VIrSi in Pnma; ML-PBEsol; estimated band gap E$_{g}$: 0.00 eV
CaB$_{9}$N in R$\bar{3}$m, sulfur-for-nitrogen substitution; ML-HSE06 (remark: further charges may be stable); (+/0) CTL above the VBM: 2.03 eV
InSb/In$_{0.5625}$Al$_{0.0625}$Ga$_{0.375}$As$_{0.5}$Sb$_{0.5}$ heterojunction, (001) orientation, at the in-plane lattice constant of In$_{0.9375}$Al$_{0.0625}$As; ML-HSE06 + SOC (remark: this method failed a lab check); valence band offset E$_{v}$(InSb) − E$_{v}$(In$_{0.5625}$Al$_{0.0625}$Ga$_{0.375}$As$_{0.5}$Sb$_{0.5}$): 0.59 eV
interface between Lu$_{3}$V and a-HfO$_{2}$; ML-r2SCAN (remark: a learned potential made the glass; this method failed a lab check); metal gate effective work function: 3.32 eV
ZrO2 in Pca21, Bi on Zr's site; an ML model of the study of a defect (r2SCAN, against HSE06's band edges) (remark: further charges may be stable); ΔH$_{f}$ of the defect at E$_{F}$ = E$_{VBM}$ + E$_{g}$/2 in its most favorable growth limit: 0.76 eV
RuP$_{3}$ in P$\bar{1}$, germanium-for-phosphorus substitution; ML-r2SCAN with HSE06 band edges (remark: further charges may be stable); (+/0) CTL above the VBM: 0.29 eV
Mn$_{4}$SiTe$_{2}$(103) surface in I4/mmm, from the bulk band edges; ML-r2SCAN+rVV10; valence band maximum below the vacuum level: 4.81 eV
V-doped Rh at 500 K; ML-r2SCAN; GB segregation free energy: -0.13 eV